Machine-learning estimates, not calculations

Formula, Space group, Case, Method, Remark, Result
monoclinic HfO2, -, Be on Hf's site next to interstitial K, ML-predicted HSE06, shallow levels aren't counted, transition level below conduction band (+1/-1) 4.48 eV
α-quartz SiO2, P3221, vacant Si site adjacent to one Cu atom in an interstitial position, ML-HSE06, shallow levels aren't counted, transition level below conduction band (-2/-3) 2.14 eV
beta-SiC, -, nearest-neighbor pair of a nitrogen atom occupying a silicon site and a magnesium atom occupying a carbon site, surrogate HSE06, shallow levels aren't counted, depth of the 0/-1 level below the CBM 0.88 eV